Approximate values from a learned model for possibly hypothetical materials.

Ba3Rh in Pnma | ML-r2SCAN meta-GGA | compression modulus: 13.7 GPa